Estimated by a model fitted to DFT

| Formula | Case | Functional | Remark | Transition level above valence band (+4/+3) [eV] |
|---|---|---|---|---|
| anatase titanium dioxide | native titanium interstitial complexed with a zirconium substitutional on titanium | ML-estimated HSE06 | shallow levels aren't counted | 3.06 |